Rough figures, taken from calculations and perturbed at random.

This section concerns As for Si in plane 2 (site 2, with 1 Ti and 4 Si as neighbours) at a contact of amorphous Ti0.50Si0.50 on Si, sample 7, whose change in electron Schottky barrier height in approximate HSE06+SOC is about -0.18 eV.
The change in electron Schottky barrier height for a-Zr₀.₅₀Si₀.₅₀/Si interface model 3 with Ga_Si in plane 3 (site 1, 4 Si in the first shell), according to approximate r²SCAN (VASP, relaxed), is 0.5 eV.
[approximate r²SCAN (VASP, relaxed, spin orbit: False)] The change in electron Schottky barrier height for the Sb-on-Ge defect in atomic layer 4 (site 4, next to 3 Ge and 1 Si atoms) of the Si₀.₅Ge₀.₅/amorphous Ti₀.₅₀(Si,Ge)0.50 junction, sample 2 is -0.50 eV.
For reference, the approximate HSE06+SOC change in electron Schottky barrier height for Se_Si on the film side of the a-Ti₀.₅₀(Si,Ge)0.50/Si₀.₅Ge₀.₅ interface (sample 14, site 4, coordination: 4 Ti + 2 Ge) is about 0.14 eV.
Result for B for Si in plane 1 (site 1, with 1 Ti, 1 Ge and 3 Si as neighbours) at a contact of amorphous Ti0.50(Si,Ge)0.50 on Si0.5Ge0.5, sample 18, approximate HSE06+SOC level, change in electron Schottky barrier height: 0.10 eV.
The table lists the approximate r²SCAN (VASP, relaxed, spin orbit: False) change in electron Schottky barrier height for the Sb-on-Ge defect in atomic layer 2 (site 4, next to 3 Ge and 1 Si atoms) of the Si₀.₅Ge₀.₅/amorphous Ti₀.₃₃(Si,Ge)0.67 junction, sample 1 as -0.62 eV.
Applied to a-Ti₀.₃₃Si₀.₆₇/Si interface model 2 with As_Si in plane 3 (site 1, 4 Si in the first shell), approximate HSE06+SOC gives the change in electron Schottky barrier height as about -0.7 eV.
For the change in electron Schottky barrier height of B for Si in plane 5 (site 1, with 4 Si as neighbours) at a contact of amorphous Ti0.50Si0.50 on Si, sample 23, approximate HSE06+SOC yields about 1.20 eV.
In this work, the change in electron Schottky barrier height for Si-site Se at the junction of amorphous Ti₀.₅₀(Si,Ge)0.50 with Si₀.₅Ge₀.₅ (wide sample no. 3, plane 3, site no. 3, local environment: 1 Ge, 3 Si) at the approximate r²SCAN (VASP, relaxed) level is -0.35 eV.
Entry for substitutional B on Ge site 5 in plane 1 of the Si₀.₅Ge₀.₅/amorphous Ti₀.₅₀(Si,Ge)0.50 interface (4 Ti and 2 Ge neighbors, wide sample 9): approximate r²SCAN (Ansatz, unrelaxed) change in electron Schottky barrier height = about -0.1 eV.
Evaluating the change in electron Schottky barrier height for Ga for Si in plane 3 (site 1, with 1 Ge and 3 Si as neighbours) at a contact of amorphous Ti0.33(Si,Ge)0.67 on Si0.5Ge0.5, sample 3 with approximate HSE06+SOC gives about 0.79 eV.
This section concerns substitutional Sb on Si site 1 (2 Pt and 2 Si neighbors) in layer 1 of the a-Pt₀.₅₀Si₀.₅₀/Si interface (sample 2), whose change in electron Schottky barrier height in approximate r²SCAN (Ansatz, on VASP's structure) is about -0.16 eV.
Here the change in electron Schottky barrier height for the amorphous Ti₀.₃₃(Si,Ge)0.67 contact to Si₀.₅Ge₀.₅ with Ge replaced by Al at film site 6 (neighbouring atoms 3 Ti, 1 Ge and 2 Si, sample 3) is given by approximate r²SCAN (VASP, relaxed) as 0.05 eV.
The change in electron Schottky barrier height obtained with approximate HSE06+SOC for P for Si in plane 1 (site 2, with 4 Si as neighbours) at a contact of amorphous Ti0.33Si0.67 on Si, sample 2 is about -0.2 eV.
For As for Si in the film (site 8, with 6 Ti and 2 Si as neighbours) at a contact of amorphous Ti0.62Si0.38 on Si, sample 1, the change in electron Schottky barrier height at the approximate r²SCAN (Ansatz, unrelaxed, k points: 2) level of theory is 0.0 eV.
Density functional theory with approximate r²SCAN (VASP, relaxed, k points: 3) puts the change in electron Schottky barrier height for S for Si in the film (site 8, with 5 Ti and 3 Si as neighbours) at a contact of amorphous Ti0.50Si0.50 on Si, wide sample 9 at 0.02 eV.
